# ML estimates for materials that may not exist

[ML-DFT (r2SCAN)] La2Zr9Ga10Ag6 in I4/mmm: plasma frequency = 2.17 eV